Surrogate-model predictions

NbGe₂(0001) [P6₂22] deposited on MgGeAs₂(110) [I4̄2d]
functional: surrogate r²SCAN+rVV10
remark: this method failed a lab check: work of separation
work of separation: 1.5 J/m²

Ta(110) [Im3̄m] deposited on Zr₂Se(100) [Pnnm]
functional: surrogate r²SCAN+rVV10
work of separation: 3 J/m²

HfTe₂(0001) [P3̄m1] deposited on PdSi(101) [Pnma]
functional: surrogate r²SCAN+rVV10
work of separation: 0.77 J/m²

NiB(010) [Cmcm] deposited on CuInO₂(011̄2) [R3̄m]
functional: surrogate r²SCAN+rVV10
remark: this method failed a lab check: work of separation
work of separation: 1.43 J/m²

Mo₃Si(111) [Pm3̄n] deposited on Hf₂S(0001) [P6₃/mmc]
functional: surrogate r²SCAN+rVV10
work of separation: 4.78 J/m²

Co₂Si(100) [Pnma] deposited on AuZn(100) [Pm3̄m]
functional: surrogate r²SCAN+rVV10
work of separation: 3.7 J/m²

WC(101̄1) [P6̄m2] deposited on Zr₃GeO₈(101) [I4̄2m]
functional: surrogate r²SCAN+rVV10
remark: this method failed a lab check: work of separation
work of separation: 2.41 J/m²

Os(0001) [P6₃/mmc] deposited on MgF₂(101) [P4₂/mnm]
functional: surrogate r²SCAN+rVV10
remark: this method failed a lab check: work of separation
work of separation: 0.92 J/m²

P6/mmm ThNi2(10-11) on Cmcm SnSe(010)
functional: surrogate r²SCAN+rVV10
remark: this method failed a lab check: work of separation
work of separation: 1.47 J/m²

Re(0001) [P6₃/mmc] deposited on Mg(0001) [P6₃/mmc]
functional: surrogate r²SCAN+rVV10
work of separation: 2.81 J/m²

P6/mmm La10Si8O3(10-10) on Fm-3m Xe(110)
functional: surrogate r²SCAN+rVV10
remark: this method failed a lab check: work of separation
work of separation: 0.21 J/m²

PdCoO₂(011̄5) [R3̄m] deposited on MgCu₂(111) [Fd3̄m]
functional: surrogate r²SCAN+rVV10
work of separation: 3.27 J/m²

VIr₃(110) [Pm3̄m] deposited on Hf₃Te₂(001) [I4/mmm]
functional: surrogate r²SCAN+rVV10
work of separation: 1.89 J/m²

NbGe₂(101̄1) [P6₂22] deposited on BeS(110) [F4̄3m]
functional: surrogate r²SCAN+rVV10
remark: this method failed a lab check: work of separation
work of separation: 0.81 J/m²

LiTaO₃(112̄0) [R3c] deposited on CaMg₂Sb₂(101̄1) [P3̄m1]
functional: surrogate r²SCAN+rVV10
work of separation: 1.12 J/m²

Yb(110) [Fm3̄m] deposited on CuAlTe₂(110) [I4̄2d]
functional: surrogate r²SCAN+rVV10
remark: this method failed a lab check: work of separation
work of separation: 1.59 J/m²